# Learned estimates of DFT results for known or invented materials (not simulated directly)

Y2Zr6Cr8CuSi (No. 216) was studied in ML-r²SCAN, where its ε2 at 5 eV excluding the intraband (Drude) term equals 8.8. HfO (hafnium monoxide) (No. 21) was studied in ML-r²SCAN, where its ε2 at 5 eV excluding the intraband (Drude) term equals 4.00. Within ML-r²SCAN, Ca2ZnAs3Pd7W (Cmm2) is found to have an ε2 at 5 eV excluding the intraband (Drude) term of 6.33. Within ML-r²SCAN, MgNi2Pd (P-3m1) is found to have an ε2 at 5 eV excluding the intraband (Drude) term of 5.42. Sn4Sb32Te9 (No. 12) was studied in ML-r²SCAN+rVV10, where its ε2 at 5 eV excluding the intraband (Drude) term equals 3.44. Within ML-r²SCAN, Y4ScRu5 (No. 123) is found to have an ε2 at 5 eV excluding the intraband (Drude) term of 10.3. Within ML-r²SCAN, Ta4GePt3 (No. 12) is found to have an ε2 at 5 eV excluding the intraband (Drude) term of 12.0. Within ML-r²SCAN, In3Ga4 (No. 148) is found to have an ε2 at 5 eV excluding the intraband (Drude) term of 1.11. Zn5In8Ga4Pt27 (No. 12) was studied in ML-r²SCAN, where its ε2 at 5 eV excluding the intraband (Drude) term equals 6.86. Within ML-r²SCAN, Ti4Cu4Tl (No. 129) is found to have an ε2 at 5 eV excluding the intraband (Drude) term of 9.2. LaY2ScAs4 (P2/m) was studied in ML-r²SCAN+rVV10, where its ε2 at 5 eV excluding the intraband (Drude) term equals 9.0. Sc4TiNbCo3P7 (No. 99) was studied in ML-r²SCAN, where its ε2 at 5 eV excluding the intraband (Drude) term equals 9.8. La2Pd2GaP (No. 187) was studied in ML-r²SCAN, where its ε2 at 5 eV excluding the intraband (Drude) term equals 7.61. NiPt2Te4 (C2/m) was studied in ML-r²SCAN, where its ε2 at 5 eV excluding the intraband (Drude) term equals 6.63. Within ML-r²SCAN+rVV10, AlSrNi (No. 148) is found to have an ε2 at 5 eV excluding the intraband (Drude) term of 3.13. Within ML-r²SCAN, Sc6SO2B2 (No. 12) is found to have an ε2 at 5 eV excluding the intraband (Drude) term of 5.82.